Formula & Symmetry & System & Functional & Remark & Result \\
\hline
BAs(001)–ScRu interface & - & - & ML-r²SCAN with HSE06 band edges & this method failed a lab check & electron barrier 1.09 eV \\
IrRhSnTi & I-4m2 & neutral Sn vacancy, Sn-rich growth conditions & ML-r2SCAN meta-GGA & - & formation energy 2.10 eV \\
ErHOSe & C2/m & - & ML-r2SCAN meta-GGA & - & static dielectric constant 12.6 \\
TiPSe & Pca21 & - & ML-r2SCAN meta-GGA & - & shear modulus 75 GPa \\
BiNb4O12Tl & R3 & - & ML-r2SCAN meta-GGA & - & formation energy -2.53 eV per atom \\
Fe3H18Na2Si16 & P2/c & - & ML-r2SCAN meta-GGA & - & static dielectric constant 12.3 \\
Sr0.5Ca0.5TiO3/CaHfO3 on LSAT(001) & - & - & an ML model of a dielectric-dependent hybrid with spin–orbit coupling & this method failed a lab check & hole barrier from the first layer into the second 0.54 eV \\
amorphous SiO2/HfO2 with a mixed-oxide dipole layer (75% V, 25% Ba) & - & - & ML-r2SCAN meta-GGA & a learned potential made the glass; this method failed a lab check; the HfO2 is largely crystalline & threshold shift -0.594 V \\